These calculated values have been blurred a little, so none is exact

When the carbon vacancy beside aluminum substituting for silicon in 4H-SiC is calculated with approximate HSE06, the E(0/-1) − E_VBM is 2.82 eV. We ran approximate HSE06 on N on O's site next to Ta on Hf's site in ferroelectric orthorhombic HfO2 (remark: some electrons of N_O–Ta_Hf(-6) may be the host's own; N_O–Ta_Hf(-6) may not be converged; some electrons of N_O–Ta_Hf(-8) may be the host's own; N_O–Ta_Hf(-8) may not be converged) and found that its transition level for -6/-8 relative to the VBM is 5.93 eV. We ran approximate HSE06 on a single O vacancy immediately neighbouring the H interstitial in InGaZnO4 in P2/m (an ordered alloy) (remark: v_O–H_i(+3) may not be converged) and found that its location of ε(+3/+1) above the valence band edge is 1.93 eV. When a Mg_Hf substitution paired with W substituting for Hf in Hf0.5Zr0.5O2 in hafnia's polar orthorhombic form, with Hf and Zr in alternate (001) planes is calculated with approximate HSE06, the transition level above valence band (0/-1) is 3.88 eV.